Task: estimate the ML-r2SCAN result for Sc2BiP (space group Pbam).
Answer: heat of formation -1.23 eV atom⁻¹

Task: estimate the ML-r2SCAN result for BaLaMg17 (space group R3m).
Answer: heat of formation -0.06 eV atom⁻¹

Q: What does ML-r2SCAN+rVV10 give for C22H34O4 (space group P-1)?
A: The heat of formation is -0.23 eV atom⁻¹.

Task: estimate the ML-r2SCAN result for Na2Mg3(SO3)2(SO4)2 (space group C2/c).
Answer: heat of formation -2.04 eV atom⁻¹